# A fitted model's guesses for known or invented materials

ML-r²SCAN run on Ba1 O2 Te1 Zr1 (space group P4mm, tetragonal), (102) surface finished: VBM depth below vacuum = 4.3 eV
ML-r²SCAN run on Ca3 N6 Si2 Sr2 (space group C2, monoclinic), (20-3) surface finished: VBM depth below vacuum = 2.3 eV
ML-r²SCAN run on O4 Pt1 Rb2 (space group Pnma, orthorhombic), (010) surface finished: VBM depth below vacuum = 4.8 eV
ML-r2SCAN+U run on Sr2Cr2F10·H2O (space group Cmce, orthorhombic), (001) surface finished: VBM depth below vacuum = 6.7 eV
ML-r2SCAN+rVV10 run on Be1 O4 Zn3 (space group I-42m, tetragonal), (102) surface finished: VBM depth below vacuum = 6.4 eV
ML-r2SCAN+rVV10 run on LiLaS2 (space group R-3m), (10-14) surface finished: VBM depth below vacuum = 5.2 eV
ML-r2SCAN+rVV10 run on Au3 Rb1 Se2 (space group P-3m1, trigonal), (01-11) surface finished: VBM depth below vacuum = 4.9 eV
ML-r2SCAN+rVV10 run on Sc2 Se6 Sn3 (space group R-3m, rhombohedral), (0001) surface finished: VBM depth below vacuum = 5.5 eV
ML-r²SCAN run on C2 Ca3 O9 Si1 (space group P2_1, monoclinic), (10-1) surface finished: VBM depth below vacuum = 6.1 eV
ML-r²SCAN run on Sr2DyNbO6 (space group P21/c), (10-2) surface (remark: 4f levels left out) finished: VBM depth below vacuum = 5.0 eV
ML-r²SCAN run on As1 Ba3 O5 Sr1 (space group R3m, rhombohedral), (10-11) surface finished: VBM depth below vacuum = 2.2 eV
ML-r²SCAN run on Cu1 Hg1 P1 S4 (space group I-4, tetragonal), (100) surface finished: VBM depth below vacuum = 5.8 eV